Properties predicted by machine learning for real and hypothetical materials:

Compound	Space group	Functional	Predicted band gap with spin-orbit coupling [eV]
ordered Zr0.5Ti0.5Cu	Fm-3m	ML-r²SCAN	0.00
Tl3AsS3	Cm	ML-HSE	1.36
Be2Ti3O8	P-42m	ML-HSE	3.86
ZrVS4	C2/m	ML-r²SCAN+rVV10	0.01